These calculated values have been blurred a little, so none is exact.

Checked the approximate r2SCAN segregation energy (from the interior of GaAs) for Si in place of Al or Ga at the interface of Al0.5Ga0.5As on GaAs(001) (1.56×10¹⁴ per cm²) and got 0.0 eV.
The entry for diffusion of the Sc_{Zn}-v_{Zn} complex in ZnTe (zinc telluride) (singly negative) records the approximate HSE06 top of the highest hop in which the guest moves as about 1.46 eV.
If you need the metastable transition level above valence band (-1/-2) for Y_{La}–Ge_{La} in hexagonal La2O3 (P-3m1) (remark: Ge_La–Y_La(-1) has rearranged away from the named sites; the host may rearrange around Ge_La–Y_La(-1)), approximate HSE06 gives 5.0 eV.
For a vacancy of O next to a vacancy of O in rhombohedral LaAlO3 (R-3c), we find the approximate r2SCAN lowest energy found relative to the nearest pair (charge +4, 4.74 Å apart) to be about 0.19 eV.
For Te incorporated on the As sublattice at the In0.5Al0.5As-on-In0.5Ga0.5As(001) interface (1.44×10¹⁴ cm⁻²), the segregation energy (from the interior of In0.5Al0.5As) expected from approximate r2SCAN is about -0.16 eV.
We report the approximate r2SCAN free energy of segregation to grain boundaries for W alloyed with H (T = 700 K) as about -1.0 eV.
For the work of separation of Os(0001) on Nb2O5(111) (B-type pentoxide structure) (remark: this method failed a lab check: a work of adhesion's change between two substrates), approximate r²SCAN+rVV10 yields about 1.59 J/m².
For In incorporated on Ge or Si sites at the boundary between the Si0.5Ge0.5 layer and the underlying Si(111) (1.95×10¹⁴ cm⁻²) (remark: the alloy is an ordered stand-in), the approximate HSE06 partition energy (inside Si0.5Ge0.5 less inside Si) is about -0.29 eV.
For boron incorporated on aluminum, gallium or indium sites at the interface between In0.5Al0.5P and the In0.5Ga0.5P(001) substrate (1.55×10¹⁴ cm⁻²), approximate HSE06 gives the partition energy (inside In0.5Al0.5P less inside In0.5Ga0.5P) as 0.18 eV.
The approximate r2SCAN value of the transition level above valence band (+1/0) for v_{Al}–Y_{Al} in AlN (aluminum nitride) (remark: Y_Al–v_Al(+1) can rearrange into a lower defect; Y_Al–v_Al can rearrange into a lower defect; the host may rearrange around Y_Al–v_Al(+1)) is about 0.3 eV.
Result for the AlAsSb (Sb content 12.5%)/AlAsSb (Sb content 37.5%) heterojunction (substrate: AlAs0.625Sb0.375(001)), approximate HSE06 with spin–orbit coupling level, hole barrier from the first layer into the second: -0.16 eV.
If approximate r²SCAN (Ansatz, relaxing) is used for Mo Σ5(310) GB + C_i (site 2) + C_Mo (loose site) in a ×2 cell, the resulting segregation energy per defect is -0.02 eV.
Estimated electron barrier from the first layer into the second for CdTe/Cd0.75Mg0.25Te on CdTe(001) (approximate HSE06 with spin–orbit coupling): about 0.41 eV.
The metastable transition level above valence band (+5/+4) for F on O's site next to N on O's site in cubic Sc2O3 (Ia-3) (remark: the host may rearrange around F_O–N_O(+5)), according to approximate HSE06, is about 1.24 eV.
